Within ML-r2SCAN+rVV10 with HSE06 band edges, the Ag2MoO4(111)/TeO3(12-32) heterointerface is found to have a VBO (Ag2MoO4 − TeO3) of 2.0 eV.

the Na2Te(111)/Ba2PCl(10-14) heterointerface was studied in ML-r2SCAN+rVV10 with HSE06 band edges, where its VBO (Na2Te − Ba2PCl) equals -0.9 eV.

Within ML-r2SCAN+rVV10 with HSE06 band edges, the KAuO2(011)/CuBSe2(110) heterointerface, lattice match 2 is found to have a VBO (KAuO2 − CuBSe2) of -1.5 eV.

Within ML-r2SCAN+rVV10 with HSE06 band edges, the Ca3SnO(100)/BaZnOS(010) heterointerface is found to have a VBO (Ca3SnO − BaZnOS) of 3.8 eV.

the BaSe(100)/Bi12GeO20(100) heterointerface was studied in ML-r2SCAN+rVV10 with HSE06 band edges, where its VBO (BaSe − Bi12GeO20) equals 1.3 eV.

Within ML-r2SCAN+rVV10 with HSE06 band edges, the RbTmO2(10-14)/ZrS2(0001) heterointerface (remark: 4f levels left out) is found to have a VBO (RbTmO2 − ZrS2) of 0.6 eV.

the LaCuO2(01-12)/InF3(10-14) heterointerface, lattice match 2 was studied in ML-r2SCAN+rVV10 with HSE06 band edges, where its VBO (LaCuO2 − InF3) equals 4.3 eV.

F-43m ScPtSb(110) on Fm-3m PbSe(110) was studied in ML-r2SCAN+rVV10 with HSE06 band edges, where its VBO (ScPtSb − PbSe) equals 1.0 eV.

the HfSiO4(101)/AgAlS2(103) heterointerface was studied in ML-r2SCAN+rVV10 with HSE06 band edges, where its VBO (HfSiO4 − AgAlS2) equals -2.3 eV.

Within ML-r2SCAN+rVV10 with HSE06 band edges, F-43m InAs(110) on Cmc21 Ag2GeS3(110) is found to have a VBO (InAs − Ag2GeS3) of 0.6 eV.

Within ML-r2SCAN+rVV10 with HSE06 band edges, the MgWO4(110)/Ba3P4(100) heterointerface is found to have a VBO (MgWO4 − Ba3P4) of -4.0 eV.

Fd-3m Si(100) on F-43m BN(110) was studied in ML-r2SCAN+rVV10 with HSE06 band edges, where its VBO (Si − BN) equals 2.6 eV.

the PdSe(100)/Ba2NF(0001) heterointerface was studied in ML-r2SCAN+rVV10 with HSE06 band edges, where its VBO (PdSe − Ba2NF) equals -0.4 eV.

Within ML-r2SCAN+rVV10 with HSE06 band edges, the TlErS2(0001)/CaSb2O6(10-11) heterointerface (remark: 4f levels left out) is found to have a VBO (TlErS2 − CaSb2O6) of 3.9 eV.

the ZnO(11-20)/MgF2(110) heterointerface was studied in ML-r2SCAN+rVV10 with HSE06 band edges, where its VBO (ZnO − MgF2) equals 3.4 eV.

the KMgH3(110)/CaO(100) heterointerface was studied in ML-r2SCAN+rVV10 with HSE06 band edges, where its VBO (KMgH3 − CaO) equals -0.1 eV.

Within ML-r2SCAN+rVV10 with HSE06 band edges, Pm-3m CsBr(110) on Fd-3m MgAl2O4(100) is found to have a VBO (CsBr − MgAl2O4) of 1.1 eV.

the RbF(100)/AgCuS(010) heterointerface, lattice match 2 was studied in ML-r2SCAN+rVV10 with HSE06 band edges, where its VBO (RbF − AgCuS) equals -1.6 eV.

Within ML-r2SCAN+rVV10 with HSE06 band edges, R-3m TlBiTe2(01-12) on I-42d CuAlS2(110) is found to have a VBO (TlBiTe2 − CuAlS2) of 0.6 eV.

the KAlF4(001)/BaO(100) heterointerface, lattice match 2 was studied in ML-r2SCAN+rVV10 with HSE06 band edges, where its VBO (KAlF4 − BaO) equals -4.8 eV.

Within ML-r2SCAN+rVV10 with HSE06 band edges, the RbNdS2(0001)/Ba3V2O8(01-12) heterointerface (remark: 4f levels left out) is found to have a VBO (RbNdS2 − Ba3V2O8) of 3.8 eV.

Within ML-r2SCAN+rVV10 with HSE06 band edges, the SrCl2(111)/ZnSiAs2(101) heterointerface, lattice match 2 is found to have a VBO (SrCl2 − ZnSiAs2) of -3.3 eV.

Within ML-r2SCAN+rVV10 with HSE06 band edges, the Mg2Sn(111)/MgB4(100) heterointerface, lattice match 2 is found to have a VBO (Mg2Sn − MgB4) of -0.4 eV.

Within ML-r2SCAN+rVV10 with HSE06 band edges, the Ba3MgNb2O9(0001)/Si(110) heterointerface, lattice match 3 is found to have a VBO (Ba3MgNb2O9 − Si) of -1.6 eV.

Within ML-r2SCAN+rVV10 with HSE06 band edges, P21/c La2Si2O7(100) on Fm-3m ZrO2(111) is found to have a VBO (La2Si2O7 − ZrO2) of 0.4 eV.

the hexagonal MoTe2(0001)/BaSiO3(001) heterointerface was studied in ML-r2SCAN+rVV10 with HSE06 band edges, where its VBO (MoTe2 − BaSiO3) equals 1.6 eV.

Within ML-r2SCAN+rVV10 with HSE06 band edges, the PtO2(100)/CuInSe2(110) heterointerface is found to have a VBO (PtO2 − CuInSe2) of -0.5 eV.

Within ML-r2SCAN+rVV10 with HSE06 band edges, the PbS(110)/monoclinic Al2O3(100) heterointerface is found to have a VBO (PbS − Al2O3) of 3.0 eV.

Within ML-r2SCAN+rVV10 with HSE06 band edges, Cmc21 Rb2S3(100) on R-3m Sr2NI(10-14), fit 2 is found to have a VBO (Rb2S3 − Sr2NI) of -0.8 eV.

Within ML-r2SCAN+rVV10 with HSE06 band edges, the hexagonal CuAlO2(11-20)/MgBe2N2(0001) heterointerface is found to have a VBO (CuAlO2 − MgBe2N2) of -0.2 eV.

Within ML-r2SCAN+rVV10 with HSE06 band edges, P-3m1 ZrS2(0001) on Fm-3m Li2O(111) is found to have a VBO (ZrS2 − Li2O) of -0.5 eV.

Within ML-r2SCAN+rVV10 with HSE06 band edges, P212121 As2O5(110) on F-43m ZnSe(110) is found to have a VBO (As2O5 − ZnSe) of -2.5 eV.